Rough figures, taken from calculations and perturbed at random

| crystal | case | theory | reaction energy gain for Mg_Hf(-2) + Nb_Hf(-1) → Mg_Hf–Nb_Hf(-3) [eV] |
|---|---|---|---|
| monoclinic HfO2 | nearest-neighbor pair of niobium at a hafnium site and magnesium on the hafnium site | approximate HSE06 | -0.69 |